| Compound | Symmetry | Theory | Reflectivity for light of wavelength 650 nm [%] |
|---|---|---|---|
| Y2B3TeP3 | I4/mmm | ML-DFT-r2SCAN | 35.1 |